Estimates for ideal, clean interfaces

- TmAu(110)/barium cerate (001): estimated r²SCAN+rVV10 (remark: this method failed a lab check: work of separation) work of interfacial separation 2.12 J m⁻²
- iridium(110)/tetragonal yttrium disilicide (103): estimated r²SCAN+rVV10 work of interfacial separation 4.5 J m⁻²
- mercuric iodide (001)/hexagonal molybdenum disulfide (0001): estimated r²SCAN+rVV10 work of interfacial separation 0.21 J m⁻²
- P63/mmc Re(0001) on Pm-3m FeNi3(111): estimated r²SCAN+rVV10 work of interfacial separation 4.89 J m⁻²
- Pm-3m NdHg(110) on Pnma FeB(001): estimated r²SCAN+rVV10 work of interfacial separation 2.65 J m⁻²
- PrCd(100)/silver(100): estimated r²SCAN+rVV10 work of interfacial separation 2.01 J m⁻²
- Th₃Sb₄(110)/Ca₄As₂O(001): estimated r²SCAN+rVV10 work of interfacial separation 0.89 J m⁻²
- P63/mmc Zr2InN(0001) on P63/mmc BN(0001): estimated r²SCAN+rVV10 (remark: this method failed a lab check: work of separation) work of interfacial separation 0.45 J m⁻²
- magnesium(0001)/Sn-terminated orthorhombic perovskite-type strontium stannate (010) interface: estimated r²SCAN+rVV10 (remark: this method failed a lab check: a work of adhesion's change between two substrates) work of separation (WoS) 2.53 J m⁻²
- R-3m NaHoS2(10-14) on R-3m SnSb2Te4(0001): estimated r²SCAN+rVV10 work of interfacial separation 0.28 J m⁻²
- Mo₅Ge₃(100)/iron(100): estimated r²SCAN+rVV10 work of interfacial separation 3.42 J m⁻²
- nickel germanide (101)/ditellurium pentoxide (100): estimated r²SCAN+rVV10 (remark: this method failed a lab check: work of separation) work of interfacial separation 1.81 J m⁻²
- copper(111)/dimolybdenum nitride (001): estimated r²SCAN+rVV10 work of interfacial separation 3.03 J m⁻²
- I4/mcm W2B(101) on Pm-3m TbHg(100): estimated r²SCAN+rVV10 work of interfacial separation 3.83 J m⁻²
- Cu₁₅Si₄(100)/erbium antimonide (100): estimated r²SCAN+rVV10 work of interfacial separation 1.79 J m⁻²
- Fm-3m Al(111) on Fm-3m Ag(100): estimated r²SCAN+rVV10 work of interfacial separation 1.97 J m⁻²
- dimolybdenum carbide (010)/SrPd₅(0001): estimated r²SCAN+rVV10 work of interfacial separation 4.17 J m⁻²
- Cmcm NiB(010) on Pn-3m SiC2N4(100): estimated r²SCAN+rVV10 (remark: this method failed a lab check: work of separation) work of interfacial separation 0.82 J m⁻²
- hexagonal carbon(0001)/bismuth(0001): estimated r²SCAN+rVV10 work of interfacial separation 0.34 J m⁻²
- Pm-3m ScAl3(111) on Pm-3m BaMoO3(100): estimated r²SCAN+rVV10 work of interfacial separation 2.23 J m⁻²
- bismuth disulfide (110)/IGZO(112̄0): estimated r²SCAN+rVV10 work of interfacial separation 0.81 J m⁻²
- chromium(110)/orthorhombic perovskite-type calcium titanate (001) interface: estimated r²SCAN+rVV10 (remark: this method failed a lab check: a work of adhesion's change between two substrates) work of separation (WoS) 1.96 J m⁻²
- fcc cobalt(111)/tellurium dioxide (101): estimated r²SCAN+rVV10 (remark: this method failed a lab check: work of separation) work of interfacial separation 1.5 J m⁻²
- I4/mcm Hf2Ge(112) on Fm-3m Pt(111): estimated r²SCAN+rVV10 work of interfacial separation 5.07 J m⁻²
- hexagonal molybdenum disulfide (0001)/zinc germanium nitride (010): estimated r²SCAN+rVV10 work of interfacial separation 0.37 J m⁻²
- chrome carbide (100)/strontium pyroniobate (010): estimated r²SCAN+rVV10 (remark: this method failed a lab check: work of separation) work of interfacial separation 1.85 J m⁻²
- Co₂MnGa(110)/hexagonal molybdenum disulfide (0001): estimated r²SCAN+rVV10 (remark: this method failed a lab check: work of separation) work of interfacial separation 0.98 J m⁻²
- ZrRu(110)/SrCaSi(100): estimated r²SCAN+rVV10 (remark: this method failed a lab check: work of separation) work of interfacial separation 1.65 J m⁻²
- iron(110)/scheelite-type calcium molybdate (001) interface: estimated r²SCAN+rVV10 (remark: this method failed a lab check: a work of adhesion's change between two substrates) work of separation (WoS) 1.48 J m⁻²
- Pt₂Ge₃(100)/tin telluride (110): estimated r²SCAN+rVV10 (remark: this method failed a lab check: work of separation) work of interfacial separation 1.36 J m⁻²
- Ti₃AlN(100)/perovskite calcium stannate (010): estimated r²SCAN+rVV10 (remark: this method failed a lab check: work of separation) work of interfacial separation 3.44 J m⁻²
- CuAu(110)/Mo₃Ga(111): estimated r²SCAN+rVV10 work of interfacial separation 3.59 J m⁻²